Machine-learning estimates for possibly hypothetical materials (not simulated directly).

ML-r²SCAN run on garnet-type Li3Pr3W2O12(110) slab (remark: 4f levels left out) finished: ionization potential = 5.43 eV
ML-r²SCAN run on Ca3Al2TiSi3O13F2(10-4) slab (space group No. 2) finished: ionization potential = 6.70 eV
ML-r2SCAN+rVV10 run on Lu5GaS9(001) slab (space group No. 2) finished: ionization potential = 6.10 eV
ML-r²SCAN run on Sr4SiN4(010) slab (space group No. 14) finished: ionization potential = 1.93 eV